Estimates, from a fitted model

# ML-estimated band gap [eV]; ML-estimated average atomic volume [Å³]; ML-estimated Debye temperature θ_D [K]; ML-estimated melting point [K]; ML-estimated highest phonon frequency ω_max [cm⁻¹]
RbSr₂P₅O₁₅ is 7.73 14.25 394 1265 1230
Pr₂HfS₅ is 1.54 21.1 290 1916 362
Ga3LaO6 (C2) is 4.65 12.67 436 1967 793
K₃B₅O₉ is 5.83 12.63 411 1003 1513
Ti₂ON₂ is 1.50 11.14 628 2035 771
Na₀.₄₅Ag₀.₀₅GePb₁.₇₅S₄ is 2.01 24.6 196 1007 426
In₅AgHg₂Te₁₀ is 0.65 33.6 150 939 186
Al₀.₄Ga₀.₆Sb is 1.12 28.6 278 1006 328
InSnAsTe is 0.19 28.6 179 885 194
Na₃In₀.₇₅Ga₀.₂₅S₃ is 3.12 23.4 255 1076 367
CsYS₄Ge (P2₁2₁2₁, no. 19) is 3.27 27.4 212 1298 442
Cs2Ti4S9 is 0.98 24.3 249 1306 450
K₀.₅Rb₀.₅CuCl₃ is 2.27 24.8 182 659 319
BaGd₀.₉₈Ga₀.₀₂CuSe₃ is 1.95 25.9 217 1515 200
Te4InSiAu2 (I-42m) is 0.69 29.5 151 881 356
AgGa0.98In0.02Se2 is 1.74 24.4 200 1126 254
Cs2Se is 3.26 44.1 114 919 102
Pb₀.₇₃Ag₀.₂₇Se is 0.28 26.7 151 1066 129
Sc₂SnS₅ is 1.62 21.6 334 1547 382
Cd₀.₄Ca₀.₆O is 3.82 13.44 472 2075 472
Sr2Tl2TeI10 is 2.00 42.2 105 709 156
Sr₂Gd₄AlSbSe₁₁ is 1.78 25.6 221 1421 303
FeTe₃Br is 0.76 28.8 163 826 249
K₂.₉₅Pt₃Rb₀.₀₅Sb₂ (R3̄m, no. 166) is 0.54 27.9 160 1169 245
Ge0.84Sn0.16Bi2Te4 is 0.21 31.3 155 828 154
Rb₃Ag₉(AsS₄)₄ is 2.16 24.3 188 857 415
Nb₂Tl₃CuS₁₂ is 1.23 23.6 196 923 504
GeSTe (P-3m1) is 1.35 27.5 182 818 374
K₂Y₂Sb₂Se₉ is 1.44 28.5 185 1037 247
Li₂BaSn₀.₇₁Ge₀.₂₉S₄ is 3.12 23.1 279 1307 445
Mg₄TlPb₂NO₁₁ is 2.85 12.96 349 1268 986
La₄CoO₇ is 2.57 14.45 374 2134 631